Estimated by a model fitted to DFT

Crystal  Method  Remark  Work of separation W_sep [J/m2]
Ru(0001)/SrWO4(112) junction  ML-r2SCAN+rVV10  this method failed a lab check: work of separation  1.01